Ba2ScNi7As3 (I-4m2), neutral Ba vacancy, Ba-rich | ML-DFT-r2SCAN | formation energy 2.33 eV
Mg4HfN4 (Cmcm) | ML-DFT-HSE06 | predicted band gap 2.57 eV
palladium monotelluride (P63/mmc) | ML-DFT-r2SCAN | resistivity at 300 K 28.2 μΩ cm
glassy HfAlScON (20.1 at.% Hf, 12.2 at.% Al, 7.1 at.% Sc, 43.6 at.% O and 17 at.% N) | ML-r2SCAN+rVV10 (remark: a learned potential made the glass) | density 7.12 g/cm³